Surrogate-model predictions

crystal & functional & remark & work of separation [J/m²] \\
\hline
Hf(0001) on ErMg(111) & surrogate r2SCAN+rVV10 & - & 2.79 \\
CaAg(010) on PtGe2(110) & surrogate r2SCAN+rVV10 & - & 1.92 \\
P3112 V6C5(0001) on Fd-3m Si(111) & surrogate r2SCAN+rVV10 & this method failed a lab check: work of separation & 3.37 \\
In(101) on SnS(100) & surrogate r2SCAN+rVV10 & this method failed a lab check: work of separation & 0.5 \\